## orthorhombic Ge7 Li2 O6 (Imm2)
ML-r2SCAN meta-GGA results
bulk modulus: 46.9 GPa

## La₀.₅Bi₀.₅Ga₀.₅Y₀.₅O₃/Sr₀.₅Pb₀.₅Zr₀.₅Ti₀.₅O₃ interface on Sr₀.₅Pb₀.₅Zr₀.₂₅Ti₀.₇₅O₃(001)
an ML model of a dielectric-dependent hybrid + spin-orbit coupling results
remark: this method failed a lab check
hole barrier from the first layer into the second: -0.11 eV

## cubic Er1 Rh3 Ti1 Zn12 (Pm3̄m)
ML-r2SCAN meta-GGA results
remark: 4f levels left out
estimated band gap: 0.00 eV

## amorphous Fe71W18Zr5Y6
ML-r2SCAN meta-GGA results
remark: a learned potential made the glass
formation energy: 0.23 eV/atom

## Mg6Mn4Ga2AgPd4 (R3)
ML-r2SCAN meta-GGA results
bulk modulus: 86 GPa

## trigonal In5 Rh1 Y1 (P3₁21), In–Rh antisite pair, charge: 0
ML-r2SCAN meta-GGA results
energy to exchange two nearby atoms: 1.96 eV

## Li2MnW2O8 (P-1)
ML-r²SCAN+U and HSE06 results
static dielectric constant: 14.2

## hexagonal Rb1 S2 Ta1 (P6₃/mmc)
ML-r2SCAN meta-GGA results
electronic permittivity by r2SCAN: 10.1

## rhombohedral MoS₂ (0001) contacted by tetragonal Hf₃Si₂ (100)
ML-r²SCAN+rVV10 with HSE06 band edges results
remark: this method failed a lab check
electron barrier: 0.57 eV

## tetragonal Ba1 Cu2 O2 (I4₁/amd), O-site Cl
ML-HSE06 hybrid DFT results
remark: further charges may be stable
transition level above valence band (+1/0): 1.99 eV

## BiTaO4 (P21/c)
ML-r²SCANh results
static dielectric constant: 77

## monoclinic Gd1 Na1 O8 S2 (P2₁/m), S vacancy
ML-r²SCAN with HSE06 band edges results
remark: further charges may be stable
transition level above valence band (0/-1): 3.50 eV